Task: estimate the ML-r2SCAN+rVV10 with HSE06 band edges result for the Ir(111)/β-gallia-type Ga2O3(010) interface.
Answer: Ec − EF at the interface 1.39 eV

Task: estimate the ML-r2SCAN meta-GGA result for titanium tantalum silicon oxide glass (Ta/(Ti+Ta+Si) = 0.36, Si/(Ti+Ta+Si) = 0.18) (remark: a learned potential made the glass).
Answer: energy of formation (E_form) -2.86 eV per atom